Neural-network predictions for known or invented materials (not calculations)

[ML-r2SCAN+rVV10] amorphous Lu0.77Zr0.23O1.47N0.09 (remark: a learned potential made the glass): Young modulus = 124 GPa